Calculated results with some random noise added

approximate HSE06 predicts that the first-neighbour pair formed by one Y atom in place of a host Hf atom and a single Ga atom replacing Hf in Hf0.5Zr0.5O2 in hafnia's polar orthorhombic form, with Hf and Zr in alternate (001) planes (remark: some electrons of Ga_Hf–Y_Hf(-4) may be the host's own; the host may rearrange around Ga_Hf–Y_Hf(-4)) has a ε(-2/-4) above the valence band maximum of 6.16 eV.